Estimates for ideal, clean interfaces

TiAl₃(001) (I4/mmm) deposited on RbGeI₃(110) (Pm3̄m) by ML-estimated r²SCAN+rVV10 (remark: this method failed a lab check: work of separation) => work of separation 1.17 J/m²
FeAl₆(001) (Cmcm) deposited on Ni₂Ge(100) (Pnma) by ML-estimated r²SCAN+rVV10 => work of separation 2.72 J/m²
Ga₇Te₁₀(011̄2) (R32) deposited on ZnGa₂O₄(110) (Fd3̄m) by ML-estimated r²SCAN+rVV10 => work of separation 0.8 J/m²
CoSi(100) (P2₁3) deposited on Ni₃P(110) (I4̄) by ML-estimated r²SCAN+rVV10 => work of separation 3.25 J/m²